Surrogate-model predictions

Within ML-predicted r²SCAN+rVV10, hexagonal LiPd(101̄0)/tetragonal CuAl₂(110) is found to have a work of separation per unit area of 3.48 J/m2.